Source of all values: a machine-learned model estimating the named method's output, not calculations or measurements. Some random noise has been added.

For reference, the ML-predicted r2SCAN segregation energy (negative when the best interface site is more stable than a site inside the semiconductor) for Ru at an interstitial site in the interfacial region of ReSi/Si (111) (remark: an idealized interface) is -2.1 eV.
In the case of Ir (001) bonded to RuO2 (110) (rutile structure) with Ti at a coverage of 0.73 ML in between (remark: not checked against measurements), the work of separation (relaxed, with the impurity staying on whichever surface gives the lower energy) from ML-predicted r2SCAN is about 4.10 J/m^2.
For the segregation energy (dopant energy at the best interface site minus that inside the semiconductor) of the Au interstitial located at the Si (100)/ZrNi3 boundary (remark: an idealized interface), ML-predicted r2SCAN yields -2.4 eV.
The ML-predicted HSE06 data give the pair binding energy (energy cost of separating the pair) for neutral pair from neutral constituents for F_O-F_i in anatase (TiO2) as about 3.2 eV.
Our ML-predicted r2SCAN estimate of the relaxed separation work for RuAl (110) bonded to Re-terminated ReB2 (0001) (rhenium diboride structure) with 0.19 ML of O in between (remark: not checked against measurements) is 3.57 J/m^2.
Based on ML-predicted r2SCAN, the interfacial dopant segregation energy for substitutional Ga at the interface that Si (100) forms with Cu2As (relaxed from COD 1527863) (remark: an idealized interface) is estimated at about -0.6 eV.
When one Pt atom in an interstitial position trapped by a single CV defect in diamond-cubic Ge (Fd-3m) is treated with ML-predicted HSE06, the interstitial detachment energy (cost of moving the added interstitial far from the cluster, all species neutral) is about 4.43 eV.
What does ML-predicted HSE06 give for the interstitial binding energy (relative to the existing neutral cluster and a distant neutral interstitial, positive if bound) of a dopant-vacancy complex of composition SbV in diamond-cubic Ge with interstitial Ti attached? about 2.6 eV.
For reference, the ML-predicted r2SCAN minimum segregation energy (interface minus semiconductor interior, at the most favourable site) for the Bi-on-Ge substitution at the plane of contact between Ru2Si (Co2Si type) and Ge (111) (remark: an idealized interface) is -1.3 eV.
Checked the ML-predicted HSE06 E_b (neutral defects, positive means attraction) for F on Si's site next to Nb on Si's site in zinc-blende SiGe (F-43m, an ordered alloy) and got about 1.8 eV.
According to ML-predicted HSE06, the pairing energy (isolated defects minus complex) for neutral pair from neutral constituents for an indium vacancy defect next to a barium-for-indium substitution (Vac_In–Ba_In) in bixbyite indium sesquioxide equals 1.2 eV.
The ML-predicted HSE06 data give the binding energy (positive if they attract) (between neutral defects) for the cobalt interstitial complexed with aluminum at a substitutional site in Ge as about 1.0 eV.
For the Pd (111)/HfO2 (101) (tetragonal zirconia structure) interface with B at an areal density of 2.2 nm^-2 (remark: not checked against measurements), ML-predicted r2SCAN gives the work of separation (relaxed separated slabs minus the joined interface, per unit area, with the impurity on its preferred side) as 1.43 J/m^2.
In the case of O on Si's site next to interstitial Au in diamond cubic Si (Fd-3m), the binding energy (positive if they attract) (between neutral defects) from ML-predicted HSE06 is 2.90 eV.
The ML-predicted HSE06 capture energy (drop in energy on adding one neutral interstitial to the neutral cluster) for an interstitial Hf atom bound to a dopant-vacancy complex of composition SnV in α-germanium is 2.9 eV.
